Surrogate-model predictions

fcc Pd (111) on an orthorhombic IrSi (011) substrate
functional: estimated r2SCAN+rVV10
work of separation: 3.69 J/m²

tetragonal SrWO4 (001) on an orthorhombic CaMnO3 (010) substrate
functional: estimated r2SCAN+rVV10
work of separation: 1.5 J/m²

cubic ZrRh3 (100) on a rhombohedral LaAlO3 (01-12) substrate
functional: estimated r2SCAN+rVV10
remark: this method failed a lab check: work of separation
work of separation: 1.83 J/m²

P42/mnm Ti2N(210) on I4/mcm Ta2B(001)
functional: estimated r2SCAN+rVV10
work of separation: 4.39 J/m²

tetragonal Sr4As2O (001) on a trigonal CdAs2O6 (10-12) substrate
functional: estimated r2SCAN+rVV10
work of separation: 2.07 J/m²

F-43m GaAs(110) on Cmm2 V2MoO8(010)
functional: estimated r2SCAN+rVV10
work of separation: 0.92 J/m²

cubic SrTl (110) on a fcc Ni (111) substrate
functional: estimated r2SCAN+rVV10
work of separation: 2.48 J/m²

Cmcm FeAl6(001) on R-3m Ca2PI(0001)
functional: estimated r2SCAN+rVV10
remark: this method failed a lab check: work of separation
work of separation: 0.27 J/m²

Fm-3m LaS(100) on Fddd SrN6(011)
functional: estimated r2SCAN+rVV10
remark: this method failed a lab check: work of separation
work of separation: 0.83 J/m²

cubic CdS (110) on an orthorhombic BiInO3 (100) substrate
functional: estimated r2SCAN+rVV10
work of separation: 0.97 J/m²

cubic ZrRu (100) on an ε-Cu15Si4 (100) substrate
functional: estimated r2SCAN+rVV10
work of separation: 4.07 J/m²

Cmcm ZrTe5(010) on R-3m Bi2Se3(0001)
functional: estimated r2SCAN+rVV10
remark: this method failed a lab check: work of separation
work of separation: 0.2 J/m²